In place of calculations or measurements, all entries below give a machine-learned model's estimate of what the named method would yield. Some random noise has been added.

Within ML-estimated HSE06, the pair binding energy (neutral charge states, negative if unbound) for a single Na adatom next to one H atom adsorbed on the sheet in monolayer MoSe2 comes to 1.1 eV.
Evaluating the binding energy (drop in energy from two distant neutral defects to one neutral pair) for Ag at an interstitial site and a single F atom replacing N side by side in GaN with ML-estimated HSE06 gives 2.1 eV.
This section concerns the nearest-neighbour configuration of Cd at a site normally held by Ge and the Ta_Si substitutional defect in SiGe, ordered as zinc blende (the real alloy is random), whose defect-pair binding energy (all species neutral, positive for attraction) in ML-estimated HSE06 is about 1.5 eV.
With the ML-estimated r2SCAN+rVV10 functional, the impurity-modified work of separation for MoSi2(110) (molybdenum disilicide structure) covered first with 8.1e14 B atoms per square centimetre and then with Bi(0001) (remark: this method has passed no lab check, and failed one on pairs that react) works out to 0.6 J/m2.
Question: For a layer of Sc(0001) on a substrate of TaN-ended Ta2N(11-21) (ε-Fe2N structure) with an amount of F equivalent to 0.55 ML sandwiched between them (remark: not checked against measurements), what is the relaxed separation work (lower of the values for leaving the impurity on the film or on the substrate) in ML-estimated r2SCAN? Answer: 2.6 J/m².
For SiGe (F-43m) with C occupying one Ge site sitting right next to Cu occupying one Si site, the ML-estimated HSE06 neutral binding energy (referenced to the two isolated neutral defects, positive if pairing is favoured) is 0.45 eV.
Modelling CuAl (relaxed from COD 9017528) on Si(110) with substitutional Bi at the interface (remark: an idealized interface) with ML-estimated r2SCAN, one finds that the interface segregation energy is -1.5 eV.
For an interface holding 6.1 Zr atoms per square nanometre between Pt(001) and lithium niobate-type LiNbO3(11-20) (remark: not checked against measurements), the ML-estimated r2SCAN separation energy per unit area (after relaxation, impurity kept on the side that minimizes the energy) is about 1.6 J/m2.
The predicted dopant segregation energy (best interface site relative to the semiconductor interior, negative if the interface is preferred) for Sn on Si(001) with the N_Si substitutional defect at the interface (remark: an idealized interface), using ML-estimated r2SCAN, is -2.55 eV.
Using ML-estimated HSE06, we find that the neutral complex binding energy for the Ru interstitial and an extra H atom between lattice sites in adjacent positions in the 4H-SiC lattice is about 1.86 eV.
